# Predictions of a model fitted to DFT

Crystal; Symmetry; System; Theory; Remark; Result
Al₀.₁₂₅Ga₀.₈₇₅As–Al₀.₅₆₂₅Ga₀.₄₃₇₅As₀.₆₈₇₅Sb₀.₃₁₂₅ heterointerface, pseudomorphic on In₀.₇₅Al₀.₂₅As(001); -; -; ML-HSE06 + spin-orbit coupling; this method failed a lab check; E_c(second layer) - E_c(first layer) 0.58 eV
crystalline HfW–amorphous alumina interface; -; -; ML-r2SCAN meta-GGA; "a learned potential made the glass; this method failed a lab check"; effective work function of the metal on the dielectric 3.83 eV
LiTaCoGa; F-43m; -; ML-HSE06 hybrid DFT; -; estimated energy band gap 1.56 eV
CaMgZnP₂; P2/m, No. 10; antisite Zn on the Mg sublattice (Zn_Mg), growth conditions most conducive to defect formation; ML-r²SCAN with HSE06 band edges; further charges may be stable; midgap formation energy 0.09 eV
AuSn in contact with silicon(111), with interfacial Ti; -; -; ML-r2SCAN meta-GGA; -; interface energy per unit area 0.40 J/m²
Ti₀.₄₃Sb₀.₂₆Ge₀.₁₇P₀.₁₄ glass; -; -; ML-r²SCAN+rVV10; a learned potential made the glass; formation energy per atom (E_form) -0.39 eV atom⁻¹
monolayer MoSe2 on NiTe2; -; -; ML-r²SCAN+rVV10 with HSE06 band edges; this method failed a lab check; n-SBH 0.80 eV
LiBiPd9Pb; I4/mmm; -; ML-r2SCAN meta-GGA; -; plasma frequency 3.34 eV
ZnAlNS; R3m, No. 160; Nb incorporated on the Al sublattice (Nb_Al); an ML model of the study of a defect (r²SCAN, against HSE06's band edges, with one trapped carrier's self-interaction removed); further charges may be stable; defect formation energy at mid-gap under the most favorable growth conditions 2.23 eV
Sc₈OsPt₂ (112̄); C2/m, No. 12; -; ML-r2SCAN meta-GGA; -; E_surf 1.43 J/m²
Y₄MgS₃; P6/mmm, No. 191; -; ML-r2SCAN meta-GGA; -; bulk modulus B 75 GPa
Nb₂CS₂–monolayer tin selenide interface; -; -; ML-r²SCAN+rVV10; -; unrelaxed W_sep 0.43 J/m²
crystalline yttrium–amorphous zirconia interface; -; -; ML-r2SCAN meta-GGA; a learned potential made the glass; rigid work of separation 5.00 J/m²
SiO₂ (silica); Cm, No. 8; vanadium incorporated on the Si sublattice; an ML model of the study of a defect (r²SCAN, against HSE06's band edges); further charges may be stable; defect formation energy at mid-gap under the most favorable growth conditions 1.18 eV
Al₀.₄Ga₀.₂₂In₀.₂₁Sn₀.₁₇Ox glass; -; -; ML-r²SCAN+rVV10; a learned potential made the glass; Young's modulus E 130 GPa
YCuHfSe₄; Imma, No. 74; -; ML-r2SCAN meta-GGA; -; effective mass of electrons 0.29 mₑ